# Surrogate-model predictions for materials that may not exist (not simulated directly)

Crystal & Functional & Remark & Work of separation [J/m²] \\
\hline
CuPd(110) on TiB(210) (FeB structure) & ML-r2SCAN+rVV10 & this method failed a lab check & 4.03 \\
cobalt(0001) in contact with Si-terminated ruthenium monosilicide (111) & ML-r2SCAN+rVV10 & this method failed a lab check & 3.53 \\